Machine-learning estimates for known or invented materials (not first-principles results):

K₄Rb₂Li₃Al₃As₆ (space group P2₁2₁2₁)
functional: ML-DFT (r2SCAN)
hole mass: 1.60 m_e